Machine-learning estimates, not calculations

zinc-blende GaAs (space group F-43m), complex of a Hf atom occupying a Ga site and Hf at a Ga site
functional: ML-HSE06
binding energy (positive if they attract) (Hf_Ga(+1) + Hf_Ga(+1) → Hf_Ga–Hf_Ga(+2)): -0.25 eV

wurtzite GaN (space group P63mc), Si_Ga-Be_i complex
functional: estimated HSE06
remark: shallow levels aren't counted
distance of the +3/+1 level below the conduction band: 0.39 eV

wurtzite ZnO (space group P63mc), substitutional Ba on the Zn sublattice next to In substituting for Zn
functional: ML-predicted HSE06
binding energy for Ba_Zn(0) + In_Zn(+1) → Ba_Zn–In_Zn(+1): -0.01 eV

α-Al2O3, first-neighbour pair formed by Si occupying one Al site and one Ta atom in place of a host Al atom
functional: surrogate HSE06
pair binding energy (Si_Al(-1) + Ta_Al(-1) → Si_Al–Ta_Al(-2)): 1.78 eV

Ge-I, bromine at a germanium site next to a copper atom at an interstitial site
functional: estimated HSE06
remark: shallow levels aren't counted
+1/0 charge-state transition energy above the VBM: 0.56 eV

monoclinic HfO2, F_O-Cu_i pair
functional: ML-HSE06
complex binding energy, F_O(+1) + Cu_i(-1) → F_O–Cu_i(0): 0.63 eV

4H-SiC, B_C-Ge_C pair
functional: ML-HSE06
complex binding energy, B_C(0) + Ge_C(0) → B_C–Ge_C(0): 0.64 eV

beta-Si3N4, nearest-neighbor pair of Ta in place of one Si atom and Mg substituting for Si
functional: ML-HSE06
remark: shallow levels aren't counted
transition level above valence band (0/-1): 0.88 eV